{"compound": "MoSeO6", "space_group": "R-3, no. 148", "method": "ML-DFT (r2SCAN)", "electronic permittivity": 7.33}
{"compound": "yttrium vanadium oxide YVO4", "space_group": "I41/a, no. 88", "system": "Ge-for-vanadium substitution (Ge_V), growth conditions giving the lowest defect formation energy", "method": "ML-r2SCAN with HSE06 band edges", "remark": "further charges may be stable", "formation energy with Fermi level in mid gap [eV]": 0.50}
{"compound": "two-layer PuF(OH)", "method": "ML-r2SCAN+rVV10", "remark": "this method failed a lab check", "work of separation [J/m²]": 0.617}
{"compound": "Hf2MnCo3", "space_group": "P63/mmc", "method": "ML-DFT (r2SCAN)", "plasma frequency [eV]": 2.54}
{"compound": "CrHf3CSN2", "space_group": "P4/mmm, no. 123", "method": "ML-DFT (r2SCAN)", "shear modulus [GPa]": 138}
{"compound": "cesium tin fluoride Cs2SnF4", "space_group": "Cm, no. 8", "method": "ML-DFT (r2SCAN)", "hole mass [m_e]": 2.08}
{"compound": "glassy As5Se58Te37", "method": "ML-r2SCAN+rVV10", "remark": "a learned potential made the glass", "formation energy [eV/atom]": 0.10}
{"compound": "cesium gold tin sulfide Cs2Au2SnS4", "space_group": "Fddd, no. 70", "method": "ML-hybrid DFT (HSE06)", "remark": "without LO-TO splitting", "highest zone-center phonon frequency [cm⁻¹]": 369}
{"compound": "Ir8Rh7", "space_group": "P4/m", "system": "(123) surface", "method": "an ML model of the study of adsorption in HSE06 (starting from r2SCAN's structures)", "adsorption energy of H by HSE06 [eV]": -0.71}
{"compound": "barium manganese fluoride BaMn2F6", "space_group": "Cmm2, no. 35", "method": "ML-DFT (r2SCAN)", "hole mass [m_e]": 19.1}
{"compound": "Co", "space_group": "P63/mmc", "system": "dilute Si solute", "method": "ML-DFT (r2SCAN)", "heat of solution from its element [eV]": -1.01}
{"compound": "interface of InxGa1−xN (x = 0.0625) with AlxGa1−xN (x = 0.75), strained to GaN (0001)", "method": "ML-HSE06 + spin-orbit coupling", "remark": "this method failed a lab check", "hole barrier from the first layer into the second [eV]": 0.50}